Predictions of a model fitted to DFT (not calculations):

At the ML-DFT-r2SCAN level, PtAsP [P213] shows a static relative permittivity of 23.0.
According to ML-r²SCAN+U+rVV10 and HSE06, Cs2WI6 [Fm-3m] has a static relative permittivity of 6.6.
According to ML-PBE0, Na(N3)F [P-6m2] has a static relative permittivity of 4.67.
According to ML-DFT-r2SCAN, Cu2InGaSe4 [I-4] has a static relative permittivity of 12.8.
According to ML-DFT-r2SCAN, SrC2O4·H2O [P-1] has a static relative permittivity of 5.64.
At the ML-DFT-r2SCAN level, TeP3S2O12F3 [P-1] shows a static relative permittivity of 6.7.
At the ML-PBEsol+U level, BaTa8O14 [Pbam] shows a static relative permittivity of 22.8.
At the ML-DFT-r2SCAN level, Sc3CuSiSe7 [R3] shows a static relative permittivity of 15.8.
At the ML-r²SCAN and r²SCAN+rVV10 level, TlPS4 [I-4] shows a static relative permittivity of 12.0.
At the ML-r²SCANh level, SrNbVO6 [C2/c] shows a static relative permittivity of 23.4.
At the ML-DFT-r2SCAN level, Sm3VO7 [C2/m] shows a static relative permittivity of 17.2.
At the ML-r²SCAN and HSE06 level, MnSiN2 [Pna21] shows a static relative permittivity of 9.9.
At the ML-DFT-r2SCAN level, C12H8MnN4S2 [Pbcm] shows a static relative permittivity of 4.42.
According to ML-r²SCAN+U, with HSE06's ε∞, Li2MnTi3O8 [P31c] has a static relative permittivity of 31.2.
At the ML-r²SCAN and r²SCAN+rVV10 level, NaCd2(CO3)2F [P63/mmc] shows a static relative permittivity of 7.4.
At the ML-r²SCAN+U and HSE06 level, NiWSiO6 [P1] shows a static relative permittivity of 13.9.
At the ML-r²SCANh level, ZrBe5GePN5 [P21/m] shows a static relative permittivity of 15.9.
At the ML-r²SCAN+U+rVV10 and HSE06 level, PO(SO3)·H2O [P-1] shows a static relative permittivity of 4.84.
According to ML-r²SCANh, Sr7PtZr8O24 [P4mm] has a static relative permittivity of 50.6.
According to ML-DFT-r2SCAN, SrBiSbSe6 [P-31c] has a static relative permittivity of 21.8.
At the ML-r²SCANh level, Sr3Al4O9 [P-1] shows a static relative permittivity of 8.0.
According to ML-r²SCAN0, Rb2NaBa2Mo2O8(AsO4) [P-1] has a static relative permittivity of 7.7.
At the ML-DFT-r2SCAN level, LiGa2TaAs4 [Pc] shows a static relative permittivity of 13.8.
According to ML-r²SCAN+rVV10 and HSE06, CuSi(NH3)2(OH)6 [P1] has a static relative permittivity of 5.08.
At the ML-r²SCAN and r²SCAN+rVV10 level, Mg9Be4Te10Se2O [P213] shows a static relative permittivity of 8.3.
According to ML-DFT-r2SCAN, Tl2ScF5 [Cmcm] has a static relative permittivity of 16.1.
According to ML-r²SCAN and r²SCAN+rVV10, CsSmCdTe3 [P42/ncm] has a static relative permittivity of 12.0.
At the ML-DFT-r2SCAN level, K2MgMo2O8·2H2O [P-1] shows a static relative permittivity of 6.50.
At the ML-DFT-r2SCAN level, Sr3CrSe2O12 [P21] shows a static relative permittivity of 9.8.
According to ML-DFT-r2SCAN, NaNdF4 [P3] has a static relative permittivity of 9.8.
At the ML-r²SCAN and HSE06 level, Li3MnH5 [I4/mcm] shows a static relative permittivity of 13.4.
According to ML-r²SCAN and r²SCAN+rVV10, Na4CuAgAs2 [C2/m] has a static relative permittivity of 14.7.